Calculated results with some random noise added

When Nb$_\text{Hf}$-S$_\text{O}$ in m-HfO$_2$ is calculated with approximate HSE06 (remark: some electrons of Nb_Hf–S_O(-2) may be the host's own; a level of Nb_Hf–S_O may be missing), the binding energy for Nb$_\text{Hf}$′ + S$_\text{O}$′ -> (Nb$_\text{Hf}$-S$_\text{O}$)′′ (isolated defects minus complex) is 0.74 eV.
When Vac$_\text{O}$-Vac$_\text{Sn}$ in tetragonal rutile SnO$_2$ is calculated with approximate HSE06 (remark: v_O–v_Sn(+2) can rearrange into a lower defect; the host may rearrange around v_O–v_Sn(+2); a lower state of v_O–v_Sn(+2) may be missing; v_O–v_Sn can rearrange into a lower defect; v_Sn(0) can rearrange into a lower defect; the host may rearrange around v_Sn(0); v_Sn can rearrange into a lower defect), the binding energy for Vac$_\text{O}^{••}$ + Vac$_\text{Sn}^{×}$ -> (Vac$_\text{O}$-Vac$_\text{Sn}$)$^{••}$ (isolated defects minus complex) is 2.24 eV.
We ran approximate HSE06 on Mn$_\text{Ga}$-P$_\text{N}$ in hexagonal GaN and found that its binding energy for Fermi level at the valence band maximum (isolated defects minus complex) is 0.85 eV.
When C$_\text{N}$-Li$_\text{Al}$ in wurtzite AlN (#186) is calculated with approximate HSE06 (remark: C_N–Li_Al can rearrange into a lower defect), the binding energy for Fermi level at the conduction band minimum (isolated defects minus complex) is -1.43 eV.
When Ti on Hf's site next to Y on Zr's site in HfZrO4 (Pc) (an ordered alloy) is calculated with approximate HSE06, the binding energy for Ti$_\text{Hf}$′ + Y$_\text{Zr}$′ -> (Ti$_\text{Hf}$-Y$_\text{Zr}$)′′ (isolated defects minus complex) is -0.4 eV.
When S$_\text{Si}$-Zn$_\text{Si}$ in c-Si is calculated with approximate HSE06, the binding energy for neutral pair from neutral constituents (isolated defects minus complex) is 2.75 eV.
We ran approximate HSE06 on C$_\text{Si}$-Vac$_\text{Si}$ in 3C-SiC (remark: C_Si–v_Si(+1) can rearrange into a lower defect; C_Si–v_Si can rearrange into a lower defect; v_Si(+1) can rearrange into a lower defect; v_Si can rearrange into a lower defect) and found that its binding energy for C$_\text{Si}^{×}$ + Vac$_\text{Si}^{•}$ -> (C$_\text{Si}$-Vac$_\text{Si}$)$^{•}$ (isolated defects minus complex) is 1.04 eV.
When Si on Hf's site next to a vacancy of Hf in HfSiO4 (I41/amd) is calculated with approximate HSE06, the binding energy for neutral pair from neutral constituents (isolated defects minus complex) is 2.03 eV.
When H$_\text{i}$-O$_\text{i}$ in alpha-Al$_2$O$_3$ (#167) is calculated with approximate HSE06, the binding energy for H$_\text{i}^{•}$ + O$_\text{i}^{×}$ -> (H$_\text{i}$-O$_\text{i}$)$^{•}$ (isolated defects minus complex) is 0.19 eV.
When Be on Al's site next to a vacancy of As in zinc-blende AlAs (F-43m) is calculated with approximate HSE06, the binding energy for Fermi level at the valence band maximum (isolated defects minus complex) is 1.47 eV.
When Ga$_\text{Zn}$-Na$_\text{Zn}$ in wurtzite ZnO (#186) is calculated with approximate HSE06 (remark: a level of Na_Zn may be missing), the binding energy for Ga$_\text{Zn}^{•}$ + Na$_\text{Zn}$′ -> (Ga$_\text{Zn}$-Na$_\text{Zn}$)$^{×}$ (isolated defects minus complex) is 0.42 eV.
When Li$_\text{Zn}$-Vac$_\text{O}$ in monoclinic ZnGaInO$_4$ (#10) (chemically ordered alloy) is calculated with approximate HSE06, the binding energy for neutral pair from neutral constituents (isolated defects minus complex) is 2.37 eV.
We ran approximate HSE06 on Vac$_\text{O}$-H$_\text{i}$ in hexagonal La$_2$O$_3$ (remark: the atom fills the vacancy) and found that its binding energy for neutral pair from neutral constituents (isolated defects minus complex) is 2.7 eV.
When Al$_\text{Si}$-Vac$_\text{O}$ in orthorhombic Si$_2$N$_2$O (#36) is calculated with approximate HSE06, the binding energy for Al$_\text{Si}$′ + Vac$_\text{O}^{×}$ -> (Al$_\text{Si}$-Vac$_\text{O}$)′ (isolated defects minus complex) is 0.35 eV.
We ran approximate HSE06 on B$_\text{Ge}$-Si$_\text{Ge}$ in Ge-I and found that its binding energy for Fermi level in the middle of the gap (isolated defects minus complex) is -0.01 eV.
When Na$_\text{Ca}$-Na$_\text{Ca}$ in cubic CaF$_2$ is calculated with approximate HSE06, the binding energy for Na$_\text{Ca}$′ + Na$_\text{Ca}^{×}$ -> (Na$_\text{Ca}$-Na$_\text{Ca}$)′ (isolated defects minus complex) is 0.5 eV.